Estimated by a model fitted to DFT

Calculations on tetragonal terbium oxytelluride (103) on a cubic indium phosphide (110) substrate with estimated r2SCAN+rVV10 yield a work of separation of 0.69 J/m².
With estimated r2SCAN+rVV10, we obtain for tetragonal FeNi(100) on a tetragonal Cu₂CdSiTe₄(110) substrate (remark: this method failed a lab check: work of separation) a work of separation of 1.77 J/m².